| formula | space group | system | theory | remark | result |
|---|---|---|---|---|---|
| amorphous SiO2/HfO2 with an oxide layer of 75% Li and 25% Nb | - | - | ML-DFT-r2SCAN | a learned potential made the glass; this method failed a lab check; the HfO2 is largely crystalline | shift in threshold voltage -0.805 V |
| melt-quenched amorphous Ag16Bi7Se62Te15 | - | - | ML-r²SCAN+rVV10 | a learned potential made the glass | modulus of elasticity in tension 23.9 GPa |
| Sb2Te3 | P-1, no. 2 | Sb vacancy defect (Vac_Sb) | ML-DFT-HSE06 | further charges may be stable | charge-state transition level (0/+) referenced to the VBM 0.17 eV |
| Cu2S3Si | Cc, no. 9 | Fe replacing Cu (Fe_Cu) | ML-DFT-HSE06 | further charges may be stable | charge-state transition level (-/0) referenced to the VBM 2.44 eV |